# Properties predicted by machine learning for known or invented materials (not first-principles results)

When C20H26Br4GaO8 [P-1] is calculated with ML-r2SCAN+rVV10, the energy separation ΔE to the next valence band is 0.19 eV.
When Sr2YAgS4 [P2/m] is calculated with ML-DFT-r2SCAN, the energy separation ΔE to the next valence band is 0.35 eV.
When Ag3Ca2F7 [I4/mmm] is calculated with ML-DFT-r2SCAN, the energy separation ΔE to the next valence band is 0.00 eV.
We ran ML-DFT-r2SCAN on BaSrCd2O2Te2 [P3m1] and found that its energy separation ΔE to the next valence band is 0.00 eV.
We ran ML-DFT-r2SCAN on Ra2SrIn2O6 [I4/mmm] and found that its energy separation ΔE to the next valence band is 0.01 eV.
We ran ML-r2SCAN+rVV10 on CaGeI4 [C2/m] and found that its energy separation ΔE to the next valence band is 0.66 eV.
We ran ML-DFT-r2SCAN on BaNdGa9Au2O19 [C2/c] and found that its energy separation ΔE to the next valence band is 0.00 eV.
When CaYP7O20 [C2/c] is calculated with ML-DFT-r2SCAN, the energy separation ΔE to the next valence band is 0.00 eV.
We ran ML-DFT-r2SCAN on Li5InO4 [P31m] and found that its energy separation ΔE to the next valence band is 0.00 eV.
We ran ML-DFT-r2SCAN on Rb2KBN2 [C2/m] and found that its energy separation ΔE to the next valence band is 0.03 eV.
When Cs3Al3OSe4S [P-1] is calculated with ML-DFT-r2SCAN, the energy separation ΔE to the next valence band is 0.01 eV.
When Ra4O2(SO4)(OH)2 [P-1] is calculated with ML-r2SCAN+rVV10, the energy separation ΔE to the next valence band is 0.02 eV.